compound & symmetry & case & method & remark & result \\
\hline
orthorhombic InB2As3 & Cmc21 & Be_B & an ML model of the study of a defect (r2SCAN+rVV10, against HSE06's band edges) & further charges may be stable & ΔEf of the defect at midgap under optimal growth conditions for its formation -0.4 eV \\
monoclinic intermetallic Zr2Pt2Ga & C2/c & - & ML-r2SCAN meta-GGA & - & E_f -1.0 eV atom⁻¹ \\
(401)-oriented orthorhombic gold tin sulfide Au2SnS3 surface & C222 & - & ML-r2SCAN+rVV10 & - & E_surf 0.4 J/m2 \\
monolayer MoSi2N4 on Pt3Sn(111) & - & - & ML-r2SCAN+rVV10 & - & unrelaxed work of separation W_sep 0.5 J/m2 \\